Estimates for ideal, clean interfaces

Crystal, Functional, Remark, Ideal work of separation (W_sep) [J m⁻²]
P21/m NbSe3(10-1) on I-42d AgAlSe2(101), surrogate r²SCAN+rVV10, this method failed a lab check: work of separation, 0.32
ScNi2(111) (Fd-3m) on top of HfH2(112) (I4/mmm), surrogate r²SCAN+rVV10, -, 3.19
P63/mmc Tc(10-10) on F-43m CdSe(110), surrogate r²SCAN+rVV10, this method failed a lab check: work of separation, 1.88
Rh(111) (Fm-3m) on top of HfMo2(111) (Fd-3m), surrogate r²SCAN+rVV10, -, 6.02
ScAlO3(110) (Pnma) on top of SrCaGe(100) (Pnma), surrogate r²SCAN+rVV10, -, 1.6
Mg(0001) (P63/mmc) on top of TaGe2(0001) (P6222), surrogate r²SCAN+rVV10, -, 1.96
V3Ge(110) (Pm-3n) on top of SiGe(110) (F-43m), surrogate r²SCAN+rVV10, this method failed a lab check: work of separation, 4.16
LaSF(001) (P4/nmm) on top of Ge(100) (Fd-3m), surrogate r²SCAN+rVV10, -, 0.97
TaN(10-10) (P-62m) on top of ZnO(11-20) (P63mc), surrogate r²SCAN+rVV10, this method failed a lab check: work of separation, 2.63
Hf5Ge3(10-10) (P63/mcm) on top of Mo2B(211) (I4/mcm), surrogate r²SCAN+rVV10, -, 4.46
LuRh2(111) (Fd-3m) on top of MgTiO3(0001) (R-3), surrogate r²SCAN+rVV10, this method failed a lab check: work of separation, 2.93
Ni(111) (Fm-3m) on top of Y3GaO6(110) (Cmc21), surrogate r²SCAN+rVV10, this method failed a lab check: work of separation, 1.13